Q: What does ML-HSE06 hybrid DFT give for Pd$_2$Te$_2$BrI (space group Pmm2)?
A: The estimated band gap is 0.0 eV.

Q: What does ML-r2SCAN meta-GGA give for crystalline CoTiN2 on amorphous ZrO2 (remark: a learned potential made the glass; this method failed a lab check)?
A: The Φ$_m$,eff is 3.9 eV.